Surrogate-model predictions for possibly hypothetical materials (not calculations).

crystal  method  remark  electron barrier [eV]
amorphous Hf₀.₆Ga₀.₄O₁.₃₁N₀.₃₃–GaN interface  ML-r2SCAN with hybrid band edges  a learned potential made the glass; this method failed a lab check  1.23
amorphous B₀.₉Mg₀.₁O₁.₄₅–GaN interface  ML-r2SCAN with hybrid band edges  a learned potential made the glass; this method failed a lab check  4.52
amorphous Y₀.₉Sc₀.₁O₁.₅–InAlAs₂ interface  ML-r2SCAN with hybrid band edges  a learned potential made the glass; this method failed a lab check  1.67
amorphous Y₀.₆Ga₀.₄O₁.₅–GaN interface  ML-r2SCAN with hybrid band edges  a learned potential made the glass; this method failed a lab check  1.08
amorphous MgSiO3 on GaN  ML-r2SCAN with hybrid band edges  a learned potential made the glass; this method failed a lab check  3.03
amorphous Hf₀.₈Si₀.₂O₂–SiGe interface  ML-r2SCAN with hybrid band edges  a learned potential made the glass; this method failed a lab check  2.24
amorphous Ta₀.₈Ge₀.₂O₁.₄₆N₀.₆₃–Si interface  ML-r2SCAN with hybrid band edges  a learned potential made the glass; this method failed a lab check  0.31
amorphous Ba0.8Al0.2O1.1 on GaN  ML-r2SCAN with hybrid band edges  a learned potential made the glass; this method failed a lab check  1.17
amorphous Ge₀.₆Ga₀.₄O₀.₇₃N₀.₃₁–InGaSb₂ interface  ML-r2SCAN with hybrid band edges  a learned potential made the glass; this method failed a lab check  1.12
amorphous Nb0.5Tm0.5O1.71N0.19 on 4H-SiC  ML-r2SCAN with hybrid band edges  a learned potential made the glass; this method failed a lab check; 4f levels left out  -0.47
amorphous Al₀.₆Er₀.₄O₁.₅–4H-SiC interface  ML-r2SCAN with hybrid band edges  a learned potential made the glass; this method failed a lab check; 4f levels left out  0.75
amorphous Al₀.₈Tm₀.₂O₀.₉₁N₀.₃₉–4H-SiC interface  ML-r2SCAN with hybrid band edges  a learned potential made the glass; this method failed a lab check; 4f levels left out  0.53
amorphous B₀.₈Al₀.₂O₁.₅–InGaAs₂ interface  ML-r2SCAN with hybrid band edges  a learned potential made the glass; this method failed a lab check  4.91
amorphous Dy0.9Al0.1O1.09N0.27 on monolayer MoS2  ML-r2SCAN with hybrid band edges  a learned potential made the glass; this method failed a lab check; 4f levels left out  2.81
amorphous Y₀.₇Al₀.₃O₁.₅–InAs interface  ML-r2SCAN with hybrid band edges  a learned potential made the glass; this method failed a lab check  3.37
amorphous Ti₀.₆Ge₀.₄O₂–GaN interface  ML-r2SCAN with hybrid band edges  a learned potential made the glass; this method failed a lab check  1.16
amorphous Ca0.6Si0.4O1.4 on monolayer MoS2  ML-r2SCAN with hybrid band edges  a learned potential made the glass; this method failed a lab check  3.49
amorphous Ti₀.₉Hf₀.₁O₂–SiGe interface  ML-r2SCAN with hybrid band edges  a learned potential made the glass; this method failed a lab check  0.51
amorphous AlTaO₄–Si interface  ML-r2SCAN with hybrid band edges  a learned potential made the glass; this method failed a lab check  0.90
amorphous Zr0.7Al0.3Te1.85 on GaN  ML-r2SCAN with hybrid band edges  a learned potential made the glass; this method failed a lab check  0.96
amorphous Sc₀.₇B₀.₃O₁.₅–Si interface  ML-r2SCAN with hybrid band edges  a learned potential made the glass; this method failed a lab check  1.88
amorphous Al₂Sn₂O₇–single-layer MoSe₂ interface  ML-r2SCAN with hybrid band edges  a learned potential made the glass; this method failed a lab check  -0.74
amorphous Be0.9Si0.1O1.1 on 4H-SiC  ML-r2SCAN with hybrid band edges  a learned potential made the glass; this method failed a lab check  2.18
amorphous GaO₁.₂₉N₀.₁₄–single-layer MoS₂ interface  ML-r2SCAN with hybrid band edges  a learned potential made the glass; this method failed a lab check  0.17